Compound  Space group  System  Method  Remark  Result
(010) SnRhZr₃ surface  Cmcm, No. 63  -  ML-DFT-PBEsol  -  electron work function 4.1 eV
AgP₂  P2₁/c, No. 14  -  ML-DFT-r2SCAN  -  average linear thermal expansion coefficient at 300 K 11 ppm/°C
Mo₃La₂Se₁₂  Pbcn, No. 60  La_Mo + Mo_La antisite pair, charge: 0  ML-DFT-r2SCAN  -  E_f (close antisite pair) 3.6 eV
CrInCuTe₃  P2₁/m, No. 11  -  ML-r2SCAN+rVV10  -  estimated band gap 0.0 eV
BiAlSeO6  P-31c  -  ML-DFT-r2SCAN  -  electron effective mass m* 0.6 m0
GaBeCuSeS₂  Cc, No. 9  -  ML-r2SCAN+rVV10  -  electron effective mass m* 0.3 m0
SiGa₃₂As₃₂  R3m, No. 160  -  ML-DFT-HSE06  -  estimated band gap 1.0 eV
(101̄2) InRh₃ surface  P6₃/mmc, No. 194  -  ML-RPBE  -  ΔE_CH₃* (RPBE) 0.8 eV
BaP₂SeO₈  R32, No. 155  -  ML-DFT-HSE06  -  estimated band gap 4.6 eV
ordered KAl₀.₅Ga₀.₅Si  Im3̄m, No. 229  -  ML-DFT-r2SCAN  -  K_0 37 GPa
monolayer BiOBr on a ZrTe₂ electrode  -  -  ML-r2SCAN+rVV10 with HSE06 band edges  this method failed a lab check  electron barrier height 0.1 eV
MoHf₂O₆  P1̄, No. 2  at 300 K  ML-r2SCAN+U  -  lattice contribution to thermal conductivity in the isotopically pure limit 21 W/m·K